Machine-learning estimates, not calculations

Vanadium interstitial migration in zircon-type hafnium orthosilicate (neutral) was studied in ML-predicted HSE06, where its migration barrier equals 0.85 eV.

Within surrogate r2SCAN, In migration by the vacancy mechanism in TaC (Fm-3m) (rock-salt, on C's site, paired with a vacancy of C) is found to have a migration barrier of 4.78 eV.

Within ML-estimated r2SCAN, Ta interstitial migration in orthorhombic yttrium trifluoride (+3 charge state) is found to have a migration barrier of 1.92 eV.

Within ML-predicted r2SCAN, S migration by the interstitial mechanism in BeO (P63mc) (wurtzite, charge +2) is found to have a migration barrier of 1.85 eV.

Diffusion of the Se(O)-Vac(O) complex in rutile germania (neutral) was studied in surrogate HSE06, where its migration barrier equals 3.82 eV.

C migration by the vacancy mechanism in Si2N2O (Cmc21) (orthorhombic, on N's site, paired with a vacancy of N, charge +2) was studied in ML-r2SCAN, where its migration barrier equals 3.99 eV.

Within ML-r2SCAN, Sn migration by the interstitial mechanism in GaN (P63mc) (wurtzite, charge 0) is found to have a migration barrier of 1.3 eV.

Ga migration by the interstitial mechanism in ZnTe (F-43m) (zinc-blende, charge +1) was studied in ML-predicted r2SCAN, where its migration barrier equals 1 eV.

Within ML-predicted r2SCAN, Ge interstitial migration in rutile stannic oxide (+2 charge state) is found to have a migration barrier of 1.11 eV.

Within estimated r2SCAN, Ru interstitial migration in diamond-cubic germanium (+1 charge state) is found to have a migration barrier of 0.56 eV.

Within ML-r2SCAN, Se interstitial migration in corundum aluminum oxide (neutral) is found to have a migration barrier of 1.61 eV.

Ru migration by the interstitial mechanism in SiGe (F-43m) (ordered zinc-blende, charge +1) was studied in estimated r2SCAN, where its migration barrier equals 0.85 eV.

Mn interstitial migration in rhombohedral yttrium oxyfluoride (+2 charge state) was studied in ML-HSE06, where its migration barrier equals 2.16 eV.

P interstitial migration in bixbyite yttria (+1 charge state) was studied in ML-predicted r2SCAN, where its migration barrier equals 1.47 eV.

Within ML-estimated r2SCAN, Ta interstitial migration in zinc-blende gallium(III) phosphide (+1 charge state) is found to have a migration barrier of 1.64 eV.

Within surrogate HSE06, Ta interstitial migration in hexagonal lanthana (+3 charge state) is found to have a migration barrier of 1.94 eV.

Within estimated r2SCAN, Se migration by the interstitial mechanism in SrTiO3 (I4/mcm) (tetragonal, charge +6) is found to have a migration barrier of 2.59 eV.

Within ML-r2SCAN, diffusion of the Mg(Si)-Vac(Si) complex in C54 titanium disilicide is found to have a migration barrier of 1.43 eV.

Within estimated HSE06, Mo interstitial migration in monoclinic zirconium dioxide (neutral) is found to have a migration barrier of 2.58 eV.

I interstitial migration in 4H-silicon carbide (-1 charge state) was studied in estimated HSE06, where its migration barrier equals 2.08 eV.

Within ML-r2SCAN, diffusion of the O(As)-Vac(As) complex in zinc-blende aluminum arsenide (-2 charge state) is found to have a migration barrier of 2.69 eV.

Within estimated r2SCAN, P interstitial migration in anatase titania (-1 charge state) is found to have a migration barrier of 1.42 eV.

B interstitial migration in wurtzite aluminum nitride (+1 charge state) was studied in ML-estimated r2SCAN, where its migration barrier equals 1.24 eV.

Within ML-r2SCAN, Mn interstitial migration in zinc-blende boron arsenide (+2 charge state) is found to have a migration barrier of 1.77 eV.